Predictions of a model fitted to DFT (not calculations):

Calculations on GaRu₂ in Pnma, No. 62 with ML-r2SCAN yield a ρ(300 K) of 43 uOhm cm.

With ML-r2SCAN, we obtain for Zr₄YN₅ in Aea2, No. 41 a ρ(300 K) of 23 uOhm cm.

Calculations on Pt₂FeMg in P4/mmm, No. 123 with ML-r2SCAN yield a ρ(300 K) of 8 uOhm cm.

Calculations on TlPd₅Te₂ in I4/mmm, No. 139 with ML-r2SCAN yield a ρ(300 K) of 45 uOhm cm.

With ML-r2SCAN, we obtain for BaAl2Zn2Ir2Rh3 in I222 a ρ(300 K) of 19 uOhm cm.

With ML-r2SCAN, we obtain for Ag₄Ca₂Ba in Pmmn, No. 59 a ρ(300 K) of 21 uOhm cm.

With ML-r2SCAN, we obtain for Ir₂₀NiAl₃Nb₁₆ in P3̄1m, No. 162 a ρ(300 K) of 72 uOhm cm.

Calculations on SnCr₂S₄ in C2/m, No. 12 with ML-PBEsol yield a ρ(300 K) of 96 uOhm cm.

Calculations on Y₂Si₅C₄N₃ in R3m, No. 160 with ML-PBEsol yield a ρ(300 K) of 27 uOhm cm.

With ML-r2SCAN, we obtain for Pd4InAl3 in Cmme a ρ(300 K) of 11 uOhm cm.

Calculations on YRhAl in Pnma with ML-r2SCAN yield a ρ(300 K) of 41 uOhm cm.

With ML-r2SCAN, we obtain for NbMgZr in P6̄2m, No. 189 a ρ(300 K) of 90 uOhm cm.